Surrogate-model predictions

{"formula": "ordered Hf0.5Zr0.5O2", "sg": "Pc", "case": "Cu_{i}-Ca_{Hf}, ordered alloy phase", "xc": "estimated HSE06 hybrid DFT", "remark": "shallow levels aren't counted", "transition level above valence band (+2/+1) [eV]": 0.63}